Estimates, from a fitted model

# ML-estimated Debye temperature [K]
Tm(Ge3Ni)4, 344
La2W3Si5, 350
K(InSe)2 (I4/mmm, tetragonal), 176
Al0.54Co1.46 (Pm-3m), 431
FeBi3, 136
Mg6Si2Ge3, 444
Se0.7As0.3, 161
Ta5Sn2Al, 280
Zr2Pt2In, 260
Mn3Si2Te5.9Se0.1, 160
Ce3Mo7, 230
Pr2Te2O, 208
In2.085S2.1Se0.9, 203
Ba0.85Ir4Ni2.4As9.6, 308
In0.75Ga0.25Pd (Pnma, orthorhombic), 239
Cr2.04Se2.97S0.03, 282
VSe2Cu, 236
TaPtO, 298
MnSi5Pt2, 391
La2N, 251
Ca3Zn3Ni3Mo, 290
Ta3Cd (C2/c, monoclinic), 214
Co0.6Ni0.4, 456
TbNi2B, 345
CePr4Cd, 145
MgVSb3, 222
NiRh2O4, 367
HoV2, 202
S0.2Mo0.8Si2, 702
K(NiNb)2, 232
Ta0.89Zr0.11 (Im-3m, cubic), 248
Ti2Pd(PO5)2, 456